{"formula": "Rb3NaPb4", "sg": "Cmcm", "xc": "ML-r2SCAN meta-GGA", "energy of formation [eV/atom]": -0.35}
{"formula": "orthorhombic Al2BaGe2O8 (001) surface", "sg": "Pnma", "xc": "ML-r2SCAN meta-GGA", "surface energy [J/m2]": 1.05}
{"formula": "majindeite (Mg2Mo3O8)", "case": "Pd substituting for Mg", "xc": "ML-r2SCAN with HSE06 band edges", "remark": "further charges may be stable", "transition level above valence band (+1/0) [eV]": 1.08}
{"formula": "PtIn2 on Si(111), with segregated B", "xc": "ML-r2SCAN meta-GGA", "interface energy [J/m²]": 0.90}